Machine-learning estimates, not calculations

* Al(001) on SrMoO4(112) (scheelite structure): ML-estimated r²SCAN+rVV10 (remark: this method failed a lab check: a work of adhesion's change between two substrates) interfacial cleavage energy 0.74 J/m^2
* film of HfH₂(112) [I4/mmm] on ScSb(100) [Fm-3m]: ML-estimated r²SCAN+rVV10 work of separation (WoS) 1.74 J/m^2